Estimates, from a fitted model

Columns: ML-estimated formation enthalpy per atom [eV atom⁻¹]; ML-estimated Debye temperature [kelvins]; ML-estimated volume per atom [Å^3]; ML-estimated melting point [K]; ML-estimated thermal conductivity [W/mK]
Ba2PH: -0.95, 206, 30, 1365, 1.60
Sr4CrSeCl9: -2.41, 238, 26, 1070, 0.74
AuO [C2/m, no. 12]: -0.03, 181, 14.5, 1015, 7.8
La2Nd2O17Te5: -2.31, 304, 15.3, 1438, 1.33
LiS: -1.14, 401, 17.0, 924, 2.45
Sc3S4: -2.20, 441, 19.7, 1990, 15.4
BiSF: -1.30, 197, 20, 936, 1.26
TbAl4: -0.37, 389, 19.3, 1392, 25.5
FeTe6O13: -1.17, 278, 14.3, 981, 1.67
ErTa3N6: -1.34, 467, 11.4, 2290, 4.55
Br3Co: -0.59, 147, 26, 503, 1.28
LiN0.9Cl0.1O3: -0.98, 405, 10.6, 526, 2.11
In0.973Se0.1Te0.9: -0.41, 167, 31, 926, 0.71
Bi3O2 [Fmmm, no. 69]: -0.75, 171, 21, 903, 5.5
Y2Ga11 [Pm-3, no. 200]: -0.36, 310, 19.1, 902, 21.9
CoS6O13: -1.22, 284, 14.8, 494, 2.37